A fitted model's guesses for real and hypothetical materials.

ML-r2SCAN+rVV10 gives amorphous In55Hf39Zn6 oxide (remark: a learned potential made the glass) a ΔE_form of -2.60 eV atom⁻¹. ML-r2SCAN+rVV10 predicts that amorphous Pb12Sb60Te24S4 (remark: a learned potential made the glass) has a ΔE_form of 0.00 eV atom⁻¹.